Estimates, from a fitted model

Columns: ML-estimated band gap [eV]; ML-estimated enthalpy of formation from the elements [eV/at.]
AgAlSe₁.₉₂Te₀.₀₈, 2.56 -0.72
Sr₃P₂, 1.38 -1.20
K₀.₂Li₀.₈Bi₃Cl₂O₄, 3.34 -1.47
Er₂Li₂Ba₃P₄S₁₇, 3.18 -1.41
Rb₂Li₀.₉₄Na₀.₀₆YCl₆, 7.19 -2.46
Zn₀.₉₅Ga₀.₀₅As₀.₀₅Se₀.₉₅, 2.35 -0.81
W₂KSmO₈, 4.30 -2.71
Zn₀.₃Fe₀.₇S, 1.14 -0.67